Estimates, from a fitted model

For each compound: ML-estimated elastic constant C12 [gigapascals]; ML-estimated volume per atom [Å³]
Rb₅Sn₂Cl₁₃, 8, 29.3
KCsBr₂, 6.6, 40.1
PtPd3, 200, 14.79
NaCaF₃, 29, 13.81